Learned estimates of DFT results for known or invented materials (not simulated directly):

[ML-DFT-HSE06] SrMg2As2 in Pnma, (001) surface, from the bulk band edges: IP = 3.96 eV
[ML-r2SCAN with HSE06's shift] amorphous (Hf0.39Ti0.36Si0.25)O2 (remark: a learned potential made the glass; this method failed a lab check): predicted Tauc gap = 4.35 eV
[ML-r2SCAN+rVV10 with HSE06 band edges] monolayer MoSi2N4/ZrC(100) interface (remark: this method failed a lab check): electron injection barrier = 0.18 eV
[ML-r2SCAN with HSE06's shift] amorphous Si40.1Y2.1O6.4N51.4 (remark: a learned potential made the glass; this method failed a lab check): predicted Tauc gap = 4.46 eV
[ML-DFT-r2SCAN] Ag3 Mg1 Pd4 in I4/mmm: plasma frequency = 5.52 eV
[ML-r2SCAN with HSE06 band edges] Hf1 O6 Sb1 Y1 in F222, Sc_{Hf} (remark: further charges may be stable): acceptor ionization energy (1−/0) = 1.22 eV
[ML-DFT-r2SCAN] YZn on CdZnTe2(110): interfacial energy γ = -0.67 J m-2
[ML-DFT-r2SCAN] Ca2ZnWO6 in P21/c (remark: without LO-TO splitting): ω_max(Γ) = 823 cm⁻¹
[ML-r2SCAN+rVV10] La2Gd3UTl3Se11 in R3m: m_e* = 7.9 mₑ
[ML-DFT-r2SCAN] Al3 Ni13 Sn3 Sr4 in Cmmm: bulk modulus = 86 GPa
[ML-r2SCAN+rVV10] AuZn(110) [Pm-3m]/Cu3TaS4(100) [P-43m] (remark: this method failed a lab check): W_sep = 0.87 J m-2
[ML-DFT-HSE06] amorphous silicon lanthanum oxide (Si0.55La0.45O1.775) (remark: a learned potential made the glass): predicted E_gap (incl. tail states) = 5.77 eV
[ML-DFT-r2SCAN] amorphous SiO2/HfO2 with an oxide layer of Y (remark: a learned potential made the glass; this method failed a lab check; the HfO2 is largely crystalline): threshold voltage shift ΔV_th = -0.389 V
[ML-r2SCAN with HSE06 band edges] 4H-SiC(000-1)/HfGa2 interface (remark: this method failed a lab check): electron injection barrier = 1.50 eV
[ML-r2SCAN+U and HSE06] Nb2 O9 Sr3 V1 in P-3m1: electronic part of the relative permittivity (ε_el) = 6.68
[ML-r2SCAN+rVV10] Hg1 O6 Pd1 Te1 in P-31c: hole effective mass = 2.62 mₑ